| compound | symmetry | case | functional | remark | result |
|---|---|---|---|---|---|
| GaAs/Al0.375Ga0.625As on In0.125Al0.875P(001) | - | - | ML-HSE06 + SOC | this method failed a lab check | hole barrier from the first layer into the second 0.22 eV |
| Sr2O(OH)2(20-1) slab | C2/m | - | ML-DFT (r2SCAN) | - | ionization energy 4.50 eV |
| ZrCu4AgTe3 | P-1 | - | ML-DFT (r2SCAN) | - | predicted band gap 0.00 eV |
| non-crystalline germanium-silicon-arsenic-selenium (8 at.% Ge, 17 at.% Si, 47 at.% As and 28 at.% Se) | - | - | an ML model of a learned potential | - | density 3.99 g/cm³ |
| LaScO3/Y0.5La0.5ScO3 heterojunction, pseudomorphic on CaZrO3(001) | - | - | an ML model of a dielectric-dependent hybrid + SOC | this method failed a lab check | electron barrier from the first layer into the second 0.10 eV |
| CsCl-type NdCd (100)/hexagonal Si3N4 (10-10) | - | - | ML-r²SCAN+rVV10 with HSE06 band edges | this method failed a lab check; 4f levels left out | electron barrier 3.09 eV |
| non-crystalline Zn-Ge-Hf-Ga-O (cation ratio Zn:Ge:Hf:Ga = 61:18:17:4) | - | - | ML-r²SCAN+rVV10 | a learned potential made the glass | formation energy -2.09 eV/atom |
| LaMn4Si8 | I4/mmm | - | ML-DFT (r2SCAN) | without LO-TO splitting | highest zone-center phonon frequency 441 cm-1 |
| FePdGe | R-3 | - | ML-DFT (r2SCAN) | - | formation energy -0.15 eV/atom |
| amorphous nickel-tantalum (69 at.% Ni and 31 at.% Ta) | - | - | ML-DFT (r2SCAN) | a learned potential made the glass | formation energy -0.14 eV/atom |
| Cd/AlAs (001) interface | - | - | ML-DFT (r2SCAN) | - | interface energy 0.66 J/m² |
| Sc5NbN4 | C2/m | - | ML-DFT (r2SCAN) | - | bulk modulus 161 GPa |
| MoPt2Si3/InAlAs2 (001) interface | - | - | ML-r²SCAN with HSE06 band edges | this method failed a lab check | electron barrier 0.64 eV |
| BaLaCrO4 | I4mm | - | ML-r²SCAN+U+rVV10 and HSE06 | - | static dielectric constant 21.8 |
| RhSbSe3 | Pnma | Rh interstitial | ML-hybrid DFT (HSE06) | further charges may be stable | transition level above valence band (0/-1) 0.55 eV |
| non-crystalline zirconium-selenium-sulfur (29 at.% Zr, 36 at.% Se and 35 at.% S) | - | - | ML-DFT (r2SCAN) | a learned potential made the glass | static dielectric constant 18.7 |
| SbSiNi(0001) slab | P-3m1 | - | ML-DFT (r2SCAN) | - | work function 4.59 eV |
| BaTiOCl4(110) slab | Pbcm | from the bulk band edges | ML-hybrid DFT (HSE06) | - | ionization energy 8.30 eV |
| I4/mmm Ba2ZrS4(001) on P-3m1 La2O3(0001), fit 2 | - | - | ML-r²SCAN+rVV10 | this method failed a lab check | work of separation 0.67 J/m² |
| amorphous Hf2Y2O7/monolayer WS2 stack | - | - | ML-r²SCAN with hybrid band edges | a learned potential made the glass; this method failed a lab check | electron barrier 2.72 eV |
| LaAl0.5In0.5O3/PbSnO3 on KTa0.5Nb0.5O3(001) | - | - | an ML model of a dielectric-dependent hybrid + SOC | this method failed a lab check | hole barrier from the first layer into the second -0.61 eV |
| La4BeSe3 | Cmcm | (001) surface | ML-DFT (r2SCAN) | - | work function 2.62 eV |
| ZrPt6In | P4/mmm | - | ML-DFT (r2SCAN) | - | bulk modulus 227 GPa |
| MgIn6Sn2 | P-3m1 | - | ML-hybrid DFT (HSE06) | - | predicted band gap 0.00 eV |